# Values estimated by a neural network for real and hypothetical materials (not first-principles results)

We ran ML-r2SCAN on Li2Ca2Pd2H [P-4m2] and found that its interband imaginary permittivity ε″ at 2 eV is 7.7.
We ran ML-r2SCAN on WNi12Zn3 [P4/mmm] and found that its interband imaginary permittivity ε″ at 2 eV is 27.1.
When Mg5Co6Pt [Cmmm] is calculated with ML-r2SCAN, the interband imaginary permittivity ε″ at 2 eV is 18.5.
We ran ML-r2SCAN on NiPd5 [Cmmm] and found that its interband imaginary permittivity ε″ at 2 eV is 18.3.
We ran ML-r2SCAN on Ni5PdSbTe2 [I4mm] and found that its interband imaginary permittivity ε″ at 2 eV is 12.8.
We ran ML-r2SCAN on La2Mg4PtAg [Amm2] and found that its interband imaginary permittivity ε″ at 2 eV is 21.2.
When ZnAg4Sc5 [P4/mmm] is calculated with ML-r2SCAN, the interband imaginary permittivity ε″ at 2 eV is 8.0.
When ZrCu2Al4 [P21/m] is calculated with ML-r2SCAN, the interband imaginary permittivity ε″ at 2 eV is 27.5.
When LaAu2InSn [P4/nmm] is calculated with ML-r2SCAN, the interband imaginary permittivity ε″ at 2 eV is 18.7.
When Sr2LaZnCd17Rh4 [Cmmm] is calculated with ML-r2SCAN, the interband imaginary permittivity ε″ at 2 eV is 15.4.
When Y3Zr2S4 [P-3m1] is calculated with ML-r²SCAN+rVV10, the interband imaginary permittivity ε″ at 2 eV is 9.8.
When CaAl7SiPt4 [Pmmm] is calculated with ML-r2SCAN, the interband imaginary permittivity ε″ at 2 eV is 10.1.
When Y2NiAu3 [P4mm] is calculated with ML-r2SCAN, the interband imaginary permittivity ε″ at 2 eV is 16.7.
When Th3PdAg2 [Cmmm] is calculated with ML-r2SCAN, the interband imaginary permittivity ε″ at 2 eV is 16.8.
When LaZnGaAl2 [I4mm] is calculated with ML-r2SCAN, the interband imaginary permittivity ε″ at 2 eV is 26.8.
We ran ML-r2SCAN on Hf3Cu2Fe4 [C2/m] and found that its interband imaginary permittivity ε″ at 2 eV is 22.7.
We ran ML-r2SCAN on Ca3WNb2P6 [C2/m] and found that its interband imaginary permittivity ε″ at 2 eV is 11.5.
When TiAu4Ga [C2/m] is calculated with ML-r2SCAN, the interband imaginary permittivity ε″ at 2 eV is 25.1.
We ran ML-r2SCAN on CuPtS2 [P-4m2] and found that its interband imaginary permittivity ε″ at 2 eV is 9.8.
We ran ML-r2SCAN on GdMg3 [R-3m] and found that its interband imaginary permittivity ε″ at 2 eV is 16.7.
We ran ML-r2SCAN on LaYSi3 [Cmcm] and found that its interband imaginary permittivity ε″ at 2 eV is 16.4.
We ran ML-r2SCAN on Y10Hf6IrSe2S4 [R3m] and found that its interband imaginary permittivity ε″ at 2 eV is 14.5.
When TiCo6Ga [Cmmm] is calculated with ML-r2SCAN, the interband imaginary permittivity ε″ at 2 eV is 26.6.
We ran ML-r2SCAN on Ca3Ni10AgIr2Pt2 [C2] and found that its interband imaginary permittivity ε″ at 2 eV is 20.6.